compound  space group  functional  estimated band gap [eV]
Ti11H10Cl4Br2Pd  P-1, no. 2  ML-HSE06  0.26
Rh3Au5  Cmmm  ML-HSE06  0.00
Y2As3P3O18  C2/m  ML-HSE06  6.00
Ag8NbAl7S16  I-4, no. 82  ML-HSEsol  1.54
Nb15SiB2C6  Pmmn, no. 59  ML-HSE06  0.00
C10H7BrN4  P-1, no. 2  ML-HSE06  3.65
CsKNaCl4  P-1, no. 2  ML-HSE06  3.09
Sc5Si2S2  Cmce, no. 64  ML-HSE06  0.00